Output of a DFT surrogate for possibly hypothetical materials (not calculations).

ML-r²SCAN and r²SCAN+rVV10 run on BaCaLaPaS₆ in No. 14 finished: high-frequency dielectric constant ε_∞ = 5.7
ML-HSE06 run on Y2FeSe4 in Fd-3m finished: high-frequency dielectric constant ε_∞ = 6.4
ML-HSE06, on the structure from r²SCAN run on MnGe₂₃O₄₈ in No. 38 finished: HSE06 electronic dielectric constant = 3.9
ML-HSE06 run on Al4C3 in R-3m finished: high-frequency dielectric constant ε_∞ = 7.0